Q: What does ML-r2SCAN+rVV10 give for the (2 4 -1) surface plane of Au2MnMgO6 in C2/c?
A: The ionization energy is 6.53 eV.

Task: estimate the ML-DFT-r2SCAN result for the (10-1) surface of Ag2BeSiSe4 in Pc.
Answer: ionization energy 5.85 eV